Rough figures, taken from calculations and perturbed at random

baddeleyite-type HfO2, complex of tungsten at a hafnium site and a vacancy on the oxygen site by approximate HSE06 → binding energy of the complex formed via W_Hf(0) + v_O(0) → W_Hf–v_O(0) 1.19 eV
baddeleyite (ZrO2), vacancy left by a missing O atom as a nearest neighbour of an empty O lattice site by approximate HSE06 → association energy for v_O(+1) + v_O(+1) → v_O–v_O(+2) -0.27 eV
GaN, K(i) carrying total charge +1, wurtzite by approximate r2SCAN → migration barrier (within the (0 0 1) plane) 0.46 eV
α-Al2O3, nearest-neighbor pair of Ga at an Al site and Ga in place of one Al atom by approximate HSE06 → binding energy (positive if they attract) (between neutral defects) 0.41 eV